Compound  Space group  Method  Result
USb₇  No. 6  ML-r²SCAN+rVV10  plasma frequency ωp 2.1 eV
NdFe₈W₃  No. 156  ML-r2SCAN  plasma frequency ωp 2.3 eV
Ba₃Mg₅Zn₁₂Ga₁₆Ag₆  No. 147  ML-r2SCAN  plasma frequency ωp 4.0 eV
CuNiGe  No. 62  ML-r2SCAN  intraband plasma energy at the r2SCAN level 5.3 eV
Dy₂Ge₄PdPt₆  No. 38  ML-r²SCAN, from the Fermi surface  mean plasma energy ħω_p 3.5 eV
OMg₂InMn  No. 107  ML-r2SCAN  plasma frequency ωp 4.3 eV
Y4Mg4FeGe3  P4/nmm  ML-r2SCAN  plasma frequency ωp 2.1 eV
Y₆GaCu₁₁Ag  No. 123  ML-r2SCAN  plasma frequency ωp 3.6 eV
Sr₂Pd₁₂P₇  No. 147  ML-r2SCAN  plasma frequency ωp 2.7 eV
Ag₅BiSe₅  No. 12  ML-r2SCAN  plasma frequency ωp 3.4 eV
Ba2Y2NSi2  R-3m  ML-r²SCAN+rVV10  plasma frequency ωp 2.2 eV
YPdB4  Pbam  ML-r2SCAN  plasma frequency ωp 3.2 eV
Y₂Al₂CuSi₃  No. 38  ML-r2SCAN  plasma frequency ωp 3.9 eV
RhIr₂Zn₈  No. 47  ML-r2SCAN  plasma frequency ωp 5.0 eV
VIr₃  No. 131  ML-r2SCAN  plasma frequency ωp 5.3 eV
Y2Pt9Zn  P4/mmm  ML-r2SCAN  plasma frequency ωp 4.2 eV
BaBi₃Te₄  No. 139  ML-r²SCAN+rVV10, from the Fermi surface  mean plasma energy ħω_p 5.4 eV
Sc₃Al₄Se  No. 123  ML-r2SCAN  plasma frequency ωp 3.8 eV
CaNiOsSi₂  No. 119  ML-r²SCAN, from the Fermi surface  mean plasma energy ħω_p 4.1 eV
WIr₂Rh  No. 119  ML-r2SCAN  plasma frequency ωp 5.6 eV
Ba₃Sr₈Ca₆Zr₃  No. 6  an ML model of the bands' velocities (r²SCAN, with PBEsol's spin-orbit correction)  intraband plasma energy at the r2SCAN level 1.1 eV
CaPt₂Mn₄  No. 128  ML-r2SCAN  plasma frequency ωp 2.6 eV
U₇Co₁₁Ge₅  No. 166  ML-r2SCAN  plasma frequency ωp 1.6 eV
DyAl₃Zn₁₅In₂Ga₆  No. 139  ML-r2SCAN  plasma frequency ωp 5.4 eV
Pt₅SiBi  No. 123  ML-r2SCAN  plasma frequency ωp 3.8 eV
La₄CoSiBi  No. 63  ML-r2SCAN  plasma frequency ωp 2.1 eV
Zr₃Sb₄  No. 148  ML-r2SCAN  plasma frequency ωp 2.3 eV
Ba₃Ca₄Mg₃Ga₆Pt  No. 160  ML-r2SCAN  plasma frequency ωp 2.4 eV
YZr2Sb  Fm-3m  ML-r²SCAN, from the Fermi surface  mean plasma energy ħω_p 4.2 eV
ZrTaNb2Ir2Al2  P-4m2  ML-r2SCAN  plasma frequency ωp 3.0 eV
Ag14ZnSn  Amm2  ML-r2SCAN  plasma frequency ωp 6.3 eV
HfVP  No. 129  ML-r2SCAN  plasma frequency ωp 3.9 eV